# Output of a DFT surrogate for real and hypothetical materials

| compound | method | interface energy E_int [J/m²] |
|---|---|---|
| Ti2N/AlGaSb2 (001) | ML-r2SCAN meta-GGA | 1.04 |